Estimated by a model fitted to DFT

Task: estimate the ML-estimated r2SCAN+rVV10 result for tetragonal Ti5Se4(110) covered by cubic NiAl(111).
Answer: work of separation 1.83 J/m²

Q: What does ML-estimated r2SCAN+rVV10 give for rhombohedral RbDyS2(11-20) covered by WC-type ZrTe(11-20) (remark: this method failed a lab check: work of separation)?
A: The work of separation is 0.96 J/m².

Q: What does ML-estimated r2SCAN+rVV10 give for cubic PdCu3(100) covered by orthorhombic CaAg(111)?
A: The work of separation is 2.48 J/m².

Task: estimate the ML-estimated r2SCAN+rVV10 result for cubic BAs(110) covered by face-centered cubic Pt(111) (remark: this method failed a lab check: work of separation).
Answer: work of separation 2.96 J/m²